Machine-learning estimates for possibly hypothetical materials (not simulated directly)

Formula  Space group  Method  Remark  Result
Gd₄Ni₂P₂Ge  I-4  ML-r²SCAN  -  shear modulus 47 GPa
R-3m Pt3Te4(0001) on C2/c BiO2(001)  -  ML-r²SCAN+rVV10 with HSE06 band edges  this method failed a lab check  electron Schottky barrier 0.2 eV